formula, functional, work of adhesion W_adh for rigid separation [J/m²]
monolayer InSe on CoSi2(111), ML-r2SCAN+rVV10, 0.32
single-layer ZrSe2/PtTe, ML-r2SCAN+rVV10, 0.30
single-layer WSSe (S side down)/Fe (110), ML-r2SCAN+rVV10, 1.40
single-layer MoSi2N4/ZrN (100), ML-r2SCAN+rVV10, 0.74
monolayer WSe2 on Sb(0001), ML-r2SCAN+rVV10, 0.26
single-layer MoSe2/Td-MoTe2, ML-r2SCAN+rVV10, 0.27
single-layer TiS3/PdTe2, ML-r2SCAN+rVV10, 0.32
single-layer SnS2/ZrC (100), ML-r2SCAN+rVV10, 0.92